formula & symmetry & functional & predicted E$_g$ [eV] \\
\hline
KCd$_2$Cl$_5$ & Immm, orthorhombic & ML-HSE & 4.1 \\